Formula, Space group, System, Theory, Result
K2Mg2Ge5O13, "P-1, #2", temperature: 300, ML-r2SCAN, "average lattice thermal conductivity κL at 300 K without isotope scattering (Boltzmann transport equation, r2SCAN) 1.4 W/m·K"
NaCu2O2, "Pnma, #62", at 300 K, ML-r2SCAN+U, κ_lat without phonon-isotope scattering 6 W/m·K
Sr3Al2F12, "Pnnm, #58", at 300 K, ML-r2SCAN, κ_lat without phonon-isotope scattering 1.3 W/m·K
Sr2InRuO6, P21/c, at 300 K, ML-r2SCAN, κ_lat without phonon-isotope scattering 4 W/m·K
RbBaNp3TlO12, I4mm, at 300 K, ML-r2SCAN, κ_lat without phonon-isotope scattering 2.1 W/m·K
KGeIO6, P6322, at 300 K, ML-r2SCAN, κ_lat without phonon-isotope scattering 8 W/m·K
Cs2SrSb2PbKr, "Ibam, #72", at 300 K, ML-r2SCAN+rVV10, κ_lat without phonon-isotope scattering 0.4 W/m·K
ScSnS3, R-3, at 300 K, ML-r2SCAN+rVV10, κ_lat without phonon-isotope scattering 4 W/m·K